# Estimates from a network trained on simulations for possibly hypothetical materials (not first-principles results)

[ML-HSE06] Sc₃Sr₆TlK₂O₁₂ (C2/m, monoclinic): estimated band gap E_g = 3.4 eV
[ML-r²SCAN+rVV10] amorphous Hf₁₄Se₈₆ (remark: a learned potential made the glass): Young's modulus E = 18 GPa
[ML-r²SCAN+rVV10] orthorhombic Y₄C₅ (110)/tetragonal Hf₅Te₄ (110) junction (remark: this method failed a lab check): W_sep = 1.2 J/m²
[ML-HSE06] HfScRb₂O₃N (Pmm2, orthorhombic): estimated band gap E_g = 3.6 eV
[ML-r2SCAN] V₃Pd/AlGaSb₂ (001): interface energy per unit area = 0.7 J/m²
[ML-PBEsol] (101̄0)-oriented SrIn₃Sb₆Pd₄ surface (P6̄2m, hexagonal): WF = 4.2 eV
[ML-r2SCAN] SrTi on amorphous Al2O3 with 7 O/nm² between them (remark: a learned potential made the glass): unrelaxed work of adhesion = 2.4 J/m²
[an ML model of a dielectric-dependent hybrid with spin–orbit coupling] β-Al0.5In0.5GaO3/β-Al0.25Ga1.75O3 on β-Al0.75In0.25GaO3(001) (remark: this method failed a lab check): conduction-band edge of the second layer above that of the first layer = 0.2 eV
[ML-r2SCAN] crystalline Ag₃Ti gate electrode on a-HfSiO₄ (remark: a learned potential made the glass; this method failed a lab check): gate electrode EWF = 4.2 eV
[ML-HSE06 with spin–orbit coupling] Al0.1875Ga0.8125As0.9375Sb0.0625/GaAs on ZnSe(001) (remark: this method failed a lab check): valence-band edge of the first layer above that of the second layer = 0.0 eV
[ML-r²SCAN with hybrid band edges] a-Si₀.₇Zr₀.₃O₂ in contact with GaAs (remark: a learned potential made the glass; this method failed a lab check): conduction-edge offset (insulator relative to the semiconductor) = 3.1 eV
[ML-r²SCAN+rVV10] Sn (100) bonded to BaO (001) (remark: this method failed a lab check): W_sep = 0.7 J/m²
[an ML model of the study of adsorption in HSE06 (starting from r²SCAN+rVV10's structures)] (011̄8)-oriented VIn₂Se₂ surface (R3̄m, rhombohedral): HSE06 ΔE_ads(O) = 0.0 eV
[ML-r²SCAN+rVV10] amorphous 62.7Ta₂O₅-30.5PbO-6.8Bi₂O₃ (mol%) (remark: a learned potential made the glass): density (d) = 7.9 g cm⁻³
[ML-PBEsol with spin–orbit coupling] Ni₂Sc₆Y₃Te₄Br₃ (P4̄2m, tetragonal): bulk resistivity at room temperature = 108 μΩ cm
[ML-r²SCAN+rVV10] Ga₂Ag₄Ba (I4/mmm, tetragonal): estimated band gap E_g = 0.0 eV